Machine-learning estimates, not calculations

monoclinic HfO2, nearest-neighbor pair of an extra, interstitial oxygen atom and aluminum in place of one hafnium atom / ML-estimated HSE06 / defect-pair binding energy for Al_Hf(0) + O_i(+2) → Al_Hf–O_i(+2): 1.24 eV
α-quartz SiO2, first-neighbour pair formed by C on the O sublattice and an extra Cr atom between lattice sites / surrogate HSE06 / binding energy (positive if they attract) (Fermi level at the conduction band's bottom): 0.79 eV